As7Ga6Se59Si28 glass; ML-r2SCAN+rVV10 (remark: a learned potential made the glass); density ρ 3.5 g/cm3